# Estimates from a network trained on simulations for known or invented materials

We ran ML-DFT-r2SCAN on LiNdSb₂ (space group P4/nmm) and found that its density is 6.4 g/cm³.
We ran ML-DFT-r2SCAN on Cu₄IrOs₁₀ (space group R3m) and found that its lowest plasmon is 19 eV.
We ran ML-DFT-r2SCAN on Cu5PdAl2 (space group I4/mmm) and found that its absorption of a small sphere in water (700 to 1350 nm) is 1.9 μm²/μm³.
When amorphous Nb₂₇Te₄₉S₂₄ is calculated with ML-r2SCAN+rVV10 (remark: a learned potential made the glass), the mean bond length is 2.59 Å.
We ran ML-DFT-r2SCAN on Nd₃ScBi₅ (space group P6₃/mcm) and found that its highest plasma frequency is 4.8 eV.
When Hg₂SrSb₅ (space group Cm) is calculated with ML-DFT-r2SCAN, the net magnetic moment is 0.00 μB per atom.
When MgTiCoNiPt₂ (space group Pmc2₁) is calculated with ML-DFT-r2SCAN, the states at Fermi level with spin-orbit coupling is 0.45 per eV per atom.
When SrO₂ (space group I4/mmm) is calculated with ML-DFT-HSE06, the electronic polarisability is 4.2 Å³ per formula unit.
We ran ML-DFT-r2SCAN on Nb4Co2N (space group Fd-3m) and found that its mean sound speed is 3.9 km/s.
When Pmn21 Cu2HgSiS4(010) on F-43m InAs(110) is calculated with ML-r2SCAN+rVV10, the interface dipole is 0.2 eV.
We ran ML-DFT-r2SCAN on Bi₄NiCu₃ (space group Pm) and found that its highest plasma frequency is 6.1 eV.
When CuC₂O₂Bi₂H₆I₂ (space group P1̄) is calculated with ML-r2SCAN+rVV10, the hole density of states mass is 4 m_e.